Learned estimates of DFT results for materials that may not exist.

| Formula | Symmetry | Method | Elastic stiffness C12 [GPa] |
|---|---|---|---|
| Ge₂InLa₅ | #140 | ML-r²SCAN | 30 |
| AuGa₄La₂Ni₃ | #115 | ML-r²SCAN | 66 |